{"formula": "cubic VZnBi(111) surface", "sg": "F-43m", "xc": "an ML model of the study of adsorption in HSE06+D4 (starting from r2SCAN's structures)", "adsorption energy E_ads of OH calculated using HSE06 with the D4 dispersion correction [eV]": -1.34}
{"formula": "tetragonal YAg5Te(001) surface", "sg": "P4/mmm", "xc": "ML-RPBE", "adsorption energy of CO calculated with the RPBE functional [eV]": -0.39}
{"formula": "monoclinic Mn5O6(10-1) surface", "sg": "C2/m", "xc": "ML-DFT-r2SCAN", "E_ads of NH3 (r2SCAN) [eV]": -0.83}
{"formula": "orthorhombic Ni9Mo6Se24O16(110) surface", "sg": "Imm2", "xc": "ML-RPBE", "N adsorption energy (RPBE) [eV]": 1.39}
{"formula": "monoclinic Zn3InN3(10-1) surface", "sg": "P2/m", "xc": "ML-DFT-r2SCAN", "r²SCAN adsorption energy of H [eV]": -0.90}
{"formula": "La2MnVO6", "sg": "R-3", "case": "(0001) surface", "xc": "an ML model of the study of adsorption in HSE06 (starting from r2SCAN's structures)", "S adsorption energy (HSE06) [eV]": -0.81}
{"formula": "monoclinic YCu2O4(221) surface", "sg": "C2/c", "xc": "ML-DFT-r2SCAN", "r²SCAN adsorption energy of F [eV]": -0.53}
{"formula": "cubic In3CoO6(111) surface", "sg": "Ia-3", "xc": "ML-BEEF-vdW, on RPBE's structures", "energy of adsorption E_ad of hydrogen at the BEEF-vdW level [eV]": -1.19}
{"formula": "tetragonal Ga2SiTe(110) surface", "sg": "I-42d", "xc": "an ML model of the study of adsorption in HSE06+D4 (starting from r2SCAN's structures)", "H* adsorption energy ΔE_ads (hybrid DFT, HSE06+D4) [eV]": -0.25}
{"formula": "Fe", "sg": "Im-3m", "case": "(110) surface", "xc": "ML-DFT-r2SCAN", "r²SCAN adsorption energy of H [eV]": -0.77}
{"formula": "monoclinic Al5AgTe5(010) surface", "sg": "C2/m", "xc": "ML-RPBE", "O adsorption energy (RPBE) [eV]": -1.16}
{"formula": "hexagonal MoNb2(10-11) surface", "sg": "P63/mmc", "xc": "an ML model of the study of adsorption in HSE06+D4 (starting from r2SCAN+rVV10's structures)", "S* adsorption energy ΔE_ads (hybrid DFT, HSE06+D4) [eV]": -3.62}